Estimates, from a fitted model

# ML-estimated enthalpy of formation from the elements [eV/atom]; ML-estimated Debye temperature Θ_D [K]; ML-estimated coefficient of linear thermal expansion [ppm/K]; ML-estimated atomic volume [Å³]
Na₂Sm₂Ag₅BiF₁₆: -2.5, 243, 22.9, 14.5
ErZr₂: -0.07, 234, 8.1, 26
HfP: -1.4, 347, 9.5, 17.7
O4Y2Zn: -3.3, 463, 8.1, 14.2
MgSeO₄ [Pnma]: -1.7, 476, 13.2, 12.2
PtC₃Cl₁₁: -0.38, 149, 30.2, 25
MnC6: 0.19, 723, 5.3, 9.1
Ta₂Al₃: -0.29, 403, 8.9, 16.2
ScBr₄: -1.7, 142, 28.0, 32
Eu₂Te₃: -1.6, 166, 17.3, 32
HgHoI₅: -1.0, 97.1, 22.6, 41
Br₇Mn₂Sc: -1.5, 151, 21.4, 30
In₅Hg₃ [P6₃/mcm]: -0.07, 105, 29.8, 25
Ta₀.₀₃₀₄Ti₀.₉₈₄₅S₂: -1.4, 327, 16.7, 19.2
Cr₁.₂₁Te₁.₉₄Se₀.₀₆: -0.39, 210, 12.0, 24
La₃Co₄In₁₃: -0.33, 236, 15.8, 22
Sc₂GaNi: -0.65, 373, 13.5, 17.6
RbYF₄ [P-6]: -4.0, 310, 20.2, 16.1
SbCo₂: -0.06, 329, 13.7, 14.2
Ca₄Sc₆O₁₃: -3.7, 619, 10.2, 12.4
Ta₃Bi: -0.01, 228, 7.6, 19.1
Ba₂I₂S: -2.2, 152, 25.9, 40
K₂GeBr₆ [Fm-3m]: -1.3, 144, 37.8, 31
Zn6Bi4P2Se17: -0.45, 185, 13.0, 25
Co2CuPb: 0.19, 231, 15.2, 14.0
Na6Ca4Sn3Pb2O17: -2.1, 421, 14.9, 13.1
Ba2CO4: -2.7, 255, 18.4, 16.7
K₇MgSb₃F₁₈: -2.9, 250, 30.5, 16.9
Ca8Sn4N3F15: -3.0, 326, 18.7, 15.5
TlSi: 0.19, 160, 16.1, 25
NaFeS₂O₈: -1.7, 436, 13.8, 12.4
K₃Pt₂: -0.11, 151, 32.0, 32